All results below come from a machine-learned surrogate that estimates what the named method would give; none is a calculation or measurement. Some random noise has been added.

In the ML-estimated HSE06 description of the nearest-neighbour configuration of Mg occupying one Al site and Al at an interstitial site in AlN, the pair stabilization energy (energy saved by combining two neutral defects into a neutral complex) is 5.1 eV.
Property: neutral complex binding energy; system: one Ti atom in an interstitial position directly beside Mo at a site normally held by Ce in fluorite CeO2; ML-estimated HSE06 value: 1.9 eV.
The predicted interfacial work of separation (both surfaces relaxed, impurity retained by the one that binds it more strongly) for the Pt(111)/Al2O3(0001) (corundum structure) boundary decorated with N at a dose of 3.8e14 cm^-2 (remark: this method failed a lab check: a work of adhesion's change between two substrates), using ML-estimated r2SCAN+rVV10, is 0.8 J/m2.
Note that the ML-estimated r2SCAN separation energy per unit area (after relaxation, impurity kept on the side that minimizes the energy) for the Rh(001)/Ga2O3(11-20) (corundum structure) interface with 9.1 atoms/nm² of S (remark: not checked against measurements) is about 0.0 J/m².
Going by ML-estimated r2SCAN+rVV10, the relaxed work of separation for Sb(0001) deposited over 2.8e14 atoms/cm² of F on MoO2(010) (tugarinovite structure) (remark: this method has passed no lab check, and failed one on pairs that react) should be about 0.2 J/m².
When Sb on the O sublattice immediately neighbouring substitutional Ti on the Ge site in quartz-type GeO2 is treated with ML-estimated HSE06, the binding energy (neutral pair relative to its separate neutral parts, positive if bound) is -1.1 eV.
In the case of the Sr/Si(001) heterointerface hosting the Sn_Si substitutional defect (remark: an idealized interface), the segregation energy (dopant energy at the best interface site minus that inside the semiconductor) from ML-estimated r2SCAN is about -0.7 eV.
The predicted relaxed interfacial work of separation for Ag(111) on TaN-ended ε-Fe2N-type Ta2N(-12-11) with 12.7 atoms/nm² of Cl where the two meet (remark: not checked against measurements), using ML-estimated r2SCAN, is 0.3 J/m².
Modelling Zn at an interstitial site at the boundary between SiGe(001) and a film of C49-TiSi2 (C49) (remark: an idealized interface) with ML-estimated r2SCAN, one finds that the interface segregation energy (referenced to the dopant inside the semiconductor, negative if the best interface site attracts it) is -2.1 eV.
Next is one Na atom in an interstitial position at an interface site in the CoSi2/Ge(111) stack (remark: an idealized interface), where ML-estimated r2SCAN puts the interface segregation energy at about -0.7 eV.
When the Te-on-O substitution and a single Na atom replacing Si side by side in α-quartz SiO2 is treated with ML-estimated HSE06, the binding energy (drop in energy from two distant neutral defects to one neutral pair) is about 7.17 eV.
The entry for substitutional H on the N site as a nearest neighbour of an extra Au atom between lattice sites in BN (P63/mmc) records the ML-estimated HSE06 complex binding energy (sum of the two neutral formation energies minus that of the neutral pair) as 4.14 eV.
Turning to the 1NN complex of an extra B atom between lattice sites with the O monovacancy in Sc2O3 (Ia-3), the ML-estimated HSE06 complex binding energy (sum of the two neutral formation energies minus that of the neutral pair) amounts to about 1.4 eV.
In the case of the nearest-neighbour pair of In at a site normally held by Ga and the Mn_i defect in zinc-blende GaSb, the binding energy (neutral pair relative to its separate neutral parts, positive if bound) from ML-estimated HSE06 is about 0.40 eV.
